# Properties predicted by machine learning for materials that may not exist

1. Y₉Zr₆Al₅₆Fe₂Ru₄ (Amm2): ML-r2SCAN average linear thermal expansivity at room temperature 10.4 ppm/°C
2. VMoB₂ (Amm2): ML-r²SCAN, quasi-harmonic to first order r²SCAN orientation-averaged coefficient of linear thermal expansion at room temperature 5.4 ppm/°C
3. LiGaS₂ (P3m1): ML-r²SCAN, quasi-harmonic to first order r²SCAN orientation-averaged coefficient of linear thermal expansion at room temperature 11.4 ppm/°C
4. Mn2GaSi (Cmcm): ML-r²SCAN, quasi-harmonic to first order r²SCAN orientation-averaged coefficient of linear thermal expansion at room temperature 15.7 ppm/°C
5. Th₃Se₄ (I4̄3d): ML-r²SCAN, quasi-harmonic to first order r²SCAN orientation-averaged coefficient of linear thermal expansion at room temperature 12.8 ppm/°C
6. TbGa₃Te₆ (P1̄): ML-r²SCAN, quasi-harmonic to first order r²SCAN orientation-averaged coefficient of linear thermal expansion at room temperature 12.5 ppm/°C
7. ZrRh₂ (Fd3̄m): ML-r²SCAN, quasi-harmonic to first order r²SCAN orientation-averaged coefficient of linear thermal expansion at room temperature 8.5 ppm/°C
8. BaLaGaO₄ (P2₁2₁2₁): ML-r2SCAN average linear thermal expansivity at room temperature 11.0 ppm/°C
9. La21Y7Al3In9 (Cmcm): ML-r2SCAN average linear thermal expansivity at room temperature 11.8 ppm/°C
10. Be₂Si₅N₈ (Cc): ML-r2SCAN average linear thermal expansivity at room temperature 2.2 ppm/°C
11. YbNp₂Ta₃S₆ (R3̄m): ML-r²SCAN, quasi-harmonic to first order r²SCAN orientation-averaged coefficient of linear thermal expansion at room temperature 8.7 ppm/°C
12. LiIn2BiS2 (I-4m2): ML-r²SCAN+rVV10, quasi-harmonic to first order r²SCAN orientation-averaged coefficient of linear thermal expansion at room temperature 8.8 ppm/°C
13. La2GaSe (Cmcm): ML-r²SCAN+rVV10, quasi-harmonic to first order r²SCAN orientation-averaged coefficient of linear thermal expansion at room temperature 11.2 ppm/°C
14. CuGeSiP₃ (Cm): ML-r2SCAN average linear thermal expansivity at room temperature 6.3 ppm/°C
15. Li3Nb3Mo4B20 (Imm2): ML-r²SCAN, quasi-harmonic to first order r²SCAN orientation-averaged coefficient of linear thermal expansion at room temperature 5.7 ppm/°C
16. ZrRhP (Pnma): ML-r2SCAN average linear thermal expansivity at room temperature 8.5 ppm/°C
17. AlZn₅Ni₇Ge₃ (P42₁2): ML-r²SCAN, quasi-harmonic to first order r²SCAN orientation-averaged coefficient of linear thermal expansion at room temperature 15.3 ppm/°C
18. Lu₃Ga₅Pd₂O₁₆ (R3̄): ML-r²SCAN, quasi-harmonic to first order r²SCAN orientation-averaged coefficient of linear thermal expansion at room temperature 6.8 ppm/°C
19. DyPd₆B₄ (P6/mmm): ML-r²SCAN, quasi-harmonic to first order r²SCAN orientation-averaged coefficient of linear thermal expansion at room temperature 10.3 ppm/°C
20. Cu3Sc7 (Im-3m): ML-r2SCAN average linear thermal expansivity at room temperature 11.7 ppm/°C
21. Mn₆Ga₂N (Fm3̄m): ML-r²SCAN, quasi-harmonic to first order r²SCAN orientation-averaged coefficient of linear thermal expansion at room temperature 14.0 ppm/°C
22. ScZn₃ (Pm3̄m): ML-r2SCAN average linear thermal expansivity at room temperature 17.3 ppm/°C
23. Y3CuTe5 (Cmcm): ML-r²SCAN, quasi-harmonic to first order r²SCAN orientation-averaged coefficient of linear thermal expansion at room temperature 13.9 ppm/°C
24. TiTa₂C₂ (Immm): ML-r²SCAN, quasi-harmonic to first order r²SCAN orientation-averaged coefficient of linear thermal expansion at room temperature 4.5 ppm/°C